These calculated values have been blurred a little, so none is exact.

For an In$_{0.25}$Al$_{0.0625}$Ga$_{0.6875}$P/AlP$_{0.375}$As$_{0.625}$ heterostructure, strained to GaP$_{0.9375}$Sb$_{0.0625}$ (001), the approximate HSE06+SOC electron barrier from the first layer into the second is -0.5 eV.
If approximate HSE06+SOC is used for GaN/In0.125Ga0.875N on GaN(10−10), the resulting electron barrier from the first layer into the second is -0.05 eV.
Next is β-Al1.25In0.25Ga0.5O3/β-Al1.5In0.5O3 on β-Ga2O3(−201), where approximate dielectric-dependent hybrid+SOC puts the electron barrier from the first layer into the second at about 0.33 eV.
The approximate HSE06+SOC prediction for the electron barrier from the first layer into the second of a GaP$_{0.625}$As$_{0.375}$/Al$_{0.375}$Ga$_{0.625}$As$_{0.0625}$P$_{0.9375}$ heterostructure, strained to GaP (001) is about -0.11 eV.
With approximate HSE06+SOC, the electron barrier from the first layer into the second for an InP/MgTe$_{0.1875}$Se$_{0.8125}$ heterostructure, strained to InP (110) (remark: this method failed a lab check: barrier for electrons) is about 0.8 eV.
[approximate HSE06+SOC] The electron barrier from the first layer into the second for a Sn$_{0.03125}$Ge$_{0.96875}$/AlSb$_{0.1875}$As$_{0.8125}$ heterostructure, strained to GaAs (110) (remark: this method failed a lab check: barrier for electrons) is about 0.0 eV.
In the approximate HSE06+SOC description of In0.6875Ga0.3125As0.5P0.5/InP on InP(001), the electron barrier from the first layer into the second is 0.26 eV.
The approximate HSE06+SOC prediction for the electron barrier from the first layer into the second of a Ge$_{0.375}$Si$_{0.625}$/Si heterostructure, strained to Si$_{0.75}$Ge$_{0.25}$ (001) is about -0.3 eV.
Approximate HSE06+SOC puts the electron barrier from the first layer into the second for Al0.5625Ga0.4375P0.6875Sb0.3125/Si0.09375Ge0.90625 on Ge(110) (remark: this method failed a lab check: barrier for electrons) at about -0.31 eV.
[approximate HSE06+SOC] The electron barrier from the first layer into the second for an InP$_{0.5625}$As$_{0.4375}$/Al$_{0.75}$In$_{0.25}$As heterostructure, strained to InP (110) is about 0.6 eV.
Approximate HSE06+SOC | a GaSb$_{0.875}$As$_{0.125}$/Ga$_{0.625}$Al$_{0.375}$Sb heterostructure, strained to InAs (001) | electron barrier from the first layer into the second | about 0.4 eV
Based on approximate HSE06+SOC, the electron barrier from the first layer into the second for a GaAs/AlSb$_{0.375}$As$_{0.625}$ heterostructure, strained to GaP$_{0.625}$Sb$_{0.375}$ (001) is estimated at about 0.28 eV.
At the approximate HSE06+SOC level, the electron barrier from the first layer into the second for a Ge$_{0.40625}$Si$_{0.59375}$/Sn$_{0.125}$Si$_{0.875}$ heterostructure, strained to Ge (001) is about 0.37 eV.
Method: approximate dielectric-dependent hybrid+SOC; property: electron barrier from the first layer into the second; structure: a β-AlGaO$_3$/β-Ga$_{1.75}$Al$_{0.25}$O$_3$ heterostructure, strained to β-Al$_{0.25}$Ga$_{1.75}$O$_3$ (010); value: about -0.76 eV.
For a Ga$_{0.25}$In$_{0.75}$As/GaSb$_{0.625}$As$_{0.375}$ heterostructure, strained to InP (001), approximate HSE06+SOC gives the electron barrier from the first layer into the second as 0.44 eV.
Applied to an Al$_{0.1875}$In$_{0.8125}$As/In$_{0.3125}$Ga$_{0.6875}$As$_{0.875}$Sb$_{0.125}$ heterostructure, strained to InP (001), approximate HSE06+SOC gives the electron barrier from the first layer into the second as about -0.01 eV.
This section concerns a Zn$_{0.9375}$Cd$_{0.0625}$S$_{0.1875}$Se$_{0.8125}$/Mg$_{0.875}$Hg$_{0.125}$S heterostructure, strained to GaAs (001), whose electron barrier from the first layer into the second in approximate HSE06+SOC is about 0.1 eV.
